{"compound": "R32 Ni3S2(01-12) on Im-3m Hg(111)", "method": "ML-r²SCAN+rVV10", "remark": "this method failed a lab check", "work of separation [J m⁻²]": 1.31}
{"compound": "cubic GaP (110) grown on cubic Mo3Ge (100)", "method": "ML-r²SCAN+rVV10", "remark": "this method failed a lab check", "work of separation [J m⁻²]": 2.53}
{"compound": "R-3 CaSnO3(0001) on Fm-3m Cu(100)", "method": "ML-r²SCAN+rVV10", "remark": "this method failed a lab check", "work of separation [J m⁻²]": 0.90}
{"compound": "tetragonal Ta2Ni (110) grown on rhombohedral LaSb5O12 (10-14)", "method": "ML-r²SCAN+rVV10", "remark": "this method failed a lab check", "work of separation [J m⁻²]": 4.70}
{"compound": "P42/nmc ZrO2(001) on Fm-3m Cu(100), fit 2", "method": "ML-r²SCAN+rVV10", "remark": "this method failed a lab check", "work of separation [J m⁻²]": 1.20}
{"compound": "I41/amd HfSiO4(100) on Fm-3m CaF2(111)", "method": "ML-r²SCAN+rVV10", "remark": "this method failed a lab check", "work of separation [J m⁻²]": 1.26}
{"compound": "orthorhombic TiGe2 (010) grown on rhombohedral LaCuO2 (01-12)", "method": "ML-r²SCAN+rVV10", "remark": "this method failed a lab check", "work of separation [J m⁻²]": 1.04}
{"compound": "Pnma Ca2SiO4(100) on Cm B4C(010)", "method": "ML-r²SCAN+rVV10", "remark": "this method failed a lab check", "work of separation [J m⁻²]": 2.05}
{"compound": "I4/mmm Ba2ZnN2(110) on Pnnm GeB4(100), fit 3", "method": "ML-r²SCAN+rVV10", "remark": "this method failed a lab check", "work of separation [J m⁻²]": 2.08}
{"compound": "Pnma SrZrO3(010) on Fm-3m PbSe(100)", "method": "ML-r²SCAN+rVV10", "remark": "this method failed a lab check", "work of separation [J m⁻²]": 1.08}
{"compound": "tetragonal Ba2ZrO4 (001) grown on triclinic HfZrO4 (001) [baddeleyite (001)]", "method": "ML-r²SCAN+rVV10", "remark": "this method failed a lab check", "work of separation [J m⁻²]": 1.66}
{"compound": "face-centered cubic Ag (100) grown on tetragonal ZnGeP2 (110)", "method": "ML-r²SCAN+rVV10", "remark": "this method failed a lab check", "work of separation [J m⁻²]": 1.34}
{"compound": "cubic TaIr3 (111) grown on trigonal CuScS2 (11-20)", "method": "ML-r²SCAN+rVV10", "remark": "this method failed a lab check", "work of separation [J m⁻²]": 2.33}
{"compound": "α-Al (100) grown on γ-Ca2GeO4 (010)", "method": "ML-r²SCAN+rVV10", "remark": "this method failed a lab check", "work of separation [J m⁻²]": 1.04}
{"compound": "t-ZrO2 (001) grown on loellingite FeAs2 (010), fit 2", "method": "ML-r²SCAN+rVV10", "remark": "this method failed a lab check", "work of separation [J m⁻²]": 0.66}
{"compound": "orthorhombic RuB2 (110) grown on rhombohedral InSe (0001), fit 2", "method": "ML-r²SCAN+rVV10", "remark": "this method failed a lab check", "work of separation [J m⁻²]": 0.41}